ML-r2SCAN gives orthorhombic Gd₂ScInO₆ [Pnma, no. 62] (remark: without LO-TO splitting) a top zone-centre optical mode of 665 cm⁻¹.
ML-r2SCAN predicts that monoclinic NaYLuBP₄O₁₅ [P2/c, no. 13] (remark: without LO-TO splitting) has a top zone-centre optical mode of 1331 cm⁻¹.
ML-r2SCAN gives trigonal calcium gallogermanate (Ca₃Ga₂Ge₄O₁₄) [P321, no. 150] (remark: without LO-TO splitting) a top zone-centre optical mode of 858 cm⁻¹.
ML-r2SCAN gives rhombohedral DyBiO₃ [R3̄, no. 148] (remark: without LO-TO splitting) a top zone-centre optical mode of 589 cm⁻¹.
ML-r2SCAN gives orthorhombic Rb₂KHg₂F₇ [Pbca, no. 61] (remark: without LO-TO splitting) a top zone-centre optical mode of 448 cm⁻¹.
ML-r2SCAN+rVV10 gives trigonal Li₂ThCl₆ [P3̄m1, no. 164] (remark: without LO-TO splitting) a top zone-centre optical mode of 339 cm⁻¹.
ML-r2SCAN predicts that YbTaIrO5 [Pnma] (remark: without LO-TO splitting) has a top zone-centre optical mode of 816 cm⁻¹.
ML-r2SCANh predicts that monoclinic scandium pyrogermanate (Sc₂Ge₂O₇) [C2/c, no. 15] (remark: without LO-TO splitting) has a top zone-centre optical mode of 946 cm⁻¹.
ML-r2SCAN+rVV10 predicts that rhombohedral HgBe₄Se₅ [R3m, no. 160] (remark: without LO-TO splitting) has a top zone-centre optical mode of 591 cm⁻¹.
ML-r2SCAN+U predicts that orthorhombic Tl₂KTiF₆ [Immm, no. 71] (remark: without LO-TO splitting) has a top zone-centre optical mode of 518 cm⁻¹.
ML-r2SCAN predicts that orthorhombic BeNiAl₄O₈ [Cmc2₁, no. 36] (remark: without LO-TO splitting) has a top zone-centre optical mode of 892 cm⁻¹.
ML-r2SCAN predicts that orthorhombic Rh₅As₄Te [Immm, no. 71] (remark: without LO-TO splitting) has a top zone-centre optical mode of 264 cm⁻¹.
ML-r2SCAN predicts that orthorhombic boron sulfide (B₂S₃) [Pnma, no. 62] (remark: without LO-TO splitting) has a top zone-centre optical mode of 852 cm⁻¹.
ML-r2SCAN gives tetragonal Y₄ErLu₄ScN₁₀ [I4/m, no. 87] (remark: without LO-TO splitting) a top zone-centre optical mode of 556 cm⁻¹.
ML-r2SCAN predicts that orthorhombic Rb₂SrAs₂O₆ [Imma, no. 74] (remark: without LO-TO splitting) has a top zone-centre optical mode of 856 cm⁻¹.
ML-r2SCAN predicts that monoclinic La₆Ga₁₁NbO₂₈ [C2, no. 5] (remark: without LO-TO splitting) has a top zone-centre optical mode of 794 cm⁻¹.